ML-r2SCAN predicts that CrNiB3 in Cmcm has an elastic constant (C33) of 544 GPa.

ML-r2SCAN gives ZrRh6Sn4 in P-6m2 an elastic constant (C33) of 215 GPa.

ML-r2SCAN+U gives SrCaCuF6 in C2/c an elastic constant (C33) of 75 GPa.

ML-r2SCAN+rVV10 predicts that Rh2Se in Cmcm has an elastic constant (C33) of 112 GPa.

ML-r2SCAN+rVV10 predicts that Ba2FeSi in R3m has an elastic constant (C33) of 31 GPa.

ML-r2SCAN+rVV10 gives Y2ScTe4 in C2/m an elastic constant (C33) of 78 GPa.

ML-r2SCAN gives Zn3Si2Ir9PdO in P4/mmm an elastic constant (C33) of 382 GPa.

ML-r2SCAN gives PtCoTm in I4mm an elastic constant (C33) of 206 GPa.

ML-r2SCAN predicts that Ti4Cr2In9Pt12 in C2/m has an elastic constant (C33) of 211 GPa.

ML-r2SCAN predicts that K5Na5Si2N6 in Immm has an elastic constant (C33) of 82 GPa.

ML-r2SCAN predicts that LaPt4In6 in I-42m has an elastic constant (C33) of 204 GPa.

ML-r2SCAN+U gives CoAl3Sb2(PO4)6 in R3 an elastic constant (C33) of 114 GPa.

ML-r2SCAN gives BaAu in Cmcm an elastic constant (C33) of 53 GPa.

ML-r2SCAN gives La8Sc3MnNi16Ge12 in P-4m2 an elastic constant (C33) of 153 GPa.

ML-r2SCAN gives Y2GeZn3 in Pmm2 an elastic constant (C33) of 143 GPa.

ML-r2SCAN predicts that Sr14Mn7Si2Pd15 in Pc has an elastic constant (C33) of 78 GPa.